These calculated values have been blurred a little, so none is exact.

System: Ir Σ5(210) GB (×2 cell) + P_i (site 1) + B_i (site 2); functional: approximate r²SCAN; energy of segregation per defect: -1.8 eV.
When Mo Σ3(110) twist GB with O_i at site 1 is treated with approximate LDA (Quantum ESPRESSO, on a learned potential's structure, mesh ang: 40), the energy of segregation per defect is about -1.09 eV.
For W Σ9(114) GB + H_i (site 1) + C_i (site 3), the approximate r²SCAN energy of segregation per defect is about -1.61 eV.
Note that the approximate LDA (VASP, on a learned potential's structure) energy of segregation per defect for the Cu Σ17(223) GB with S substituted for Cu at the loose site is 0.13 eV.
If you need the energy of segregation per defect for the vacancy-containing Mo Σ7(123) boundary (compressed-site atom removed, cell repeated 2 times), approximate r2SCAN (Ansatz, on a learned potential's structure, mesh ang: 32) gives -1.75 eV.
The approximate HSE06 (Ansatz, on a learned potential's structure, coarse mesh) data give the energy of segregation per defect for a Σ5(210) boundary in copper modeled in a 2-fold cell with an interstitial carbon impurity at site 1 as about -0.83 eV.
What does approximate r²SCAN give for the energy of segregation per defect of a Σ3(111) grain boundary in Cu with Si for its roomy atom and its tight atom taken out, in a 3-fold cell? -0.4 eV.
If approximate HSE06 (Ansatz, on a learned potential's structure, coarse mesh) is used for a Σ9(114) grain boundary in W with O in hole 1, in a 2-fold cell, the resulting energy of segregation per defect is about -2.40 eV.
Going by approximate r2SCAN (VASP, on a learned potential's structure, cutoff ev: 450, mesh ang: 32, semicore: True), the energy of segregation per defect for structure 2 of the Rh Σ11(332) boundary with one S atom per 2-fold cell occupying interstice 1 should be about -2.12 eV.
Checked the approximate r2SCAN (Ansatz, mesh ang: 32) energy of segregation per defect for a Σ5(210) cobalt grain boundary with sulfur occupying interstitial position 1 and got -2.14 eV.
The predicted energy of segregation per defect for a (20-23) grain boundary in Ru with O in hole 3, using approximate r2SCAN (Ansatz, on a learned potential's structure, grain ang: 16, mesh ang: 32), is about -1.2 eV.
In the approximate r2SCAN (VASP, on a learned potential's structure, coarse mesh, grain ang: 13, relaxed ang: 9) description of the F-segregated Σ13(134) rhodium grain boundary (interstitial position 2), the energy of segregation per defect is -2.36 eV.
The short answer is that the approximate LDA (Quantum ESPRESSO, on a learned potential's structure) energy of segregation per defect for a Σ3(112) twin boundary in Cu with C occupying interstitial position 1 is about -0.26 eV.
We consider a Σ13(134) Cu grain boundary with C at interstitial site 1 and C substituted at the tight site, for which the approximate r2SCAN (Ansatz, on a learned potential's structure, mesh ang: 32) energy of segregation per defect is about -1.15 eV.
Applied to a (20-21) grain boundary in Ru with O for its tight atom, approximate r²SCAN gives the energy of segregation per defect as -1.0 eV.
As for a Σ5(310) grain boundary in Cu with C in hole 1 and S for its roomy atom, the energy of segregation per defect with approximate r2SCAN (Ansatz, relaxing) comes out at -0.54 eV.
Approximate r2SCAN (Ansatz, on a learned potential's structure, mesh ang: 24, spin orbit: True) puts the energy of segregation per defect for the Σ3(112) GB of W with H_i at site 3 and Si_W at the tight site at about -0.37 eV.
